ML-r2SCAN meta-GGA predicts that Y2LiZn16 in R3m has an elastic stiffness C13 of 45 GPa.
ML-r2SCAN meta-GGA predicts that PdGaSeO6 in P42nm has a phonon free energy F_ph(298 K) of 53 meV atom⁻¹.